# Learned estimates of DFT results (not simulated directly)

When CsMgSbTe3 (Cmc21) is calculated with ML-r²SCAN, the static dielectric constant is 29.4.
We ran ML-r2SCAN on a learned potential's paths on O migration by the vacancy mechanism in YAsO4 (I41/amd) (charge: -2, path: the easiest) and found that its migration energy is 0.78 eV.
When the (100) surface of Ba2GaSnP (P21/m) is calculated with ML-r2SCAN+rVV10, the vacuum work function is 2.71 eV.
When a (131) slab of LaPtSn$_2$ intermetallic (Cmcm, orthorhombic) is calculated with ML-r²SCAN, the surface formation energy is 0.78 J m-2.
When YCo$_3$Sn$_2$ intermetallic (P$\bar{4}$, tetragonal) is calculated with ML-r²SCAN, the ω$_p$ is 1.53 eV.
When Ti$_2$Zn$_2$In$_2$Si$_2$O$_{13}$ (Fd$\bar{3}$m, cubic) is calculated with ML-r²SCAN, the average linear thermal expansion coefficient at room temperature is 6.9 ×10⁻⁶ K⁻¹.
When Sn$_{\mathrm{Al}}$ in 3C-AlN is calculated with ML-DD-RSH-CAM (remark: further charges may be stable), the transition level ε(0/+1) measured from the VBM is 5.16 eV.
We ran ML-r2SCAN+rVV10 on melt-quenched amorphous La$_2$O$_3$-SiO$_2$-Al$_2$O$_3$-HfO$_2$ (23.8 mol% La$_2$O$_3$, 22.4 mol% HfO$_2$ and 16.1 mol% Al$_2$O$_3$, balance SiO$_2$) (remark: a learned potential made the glass) and found that its density is 5.20 g cm⁻³.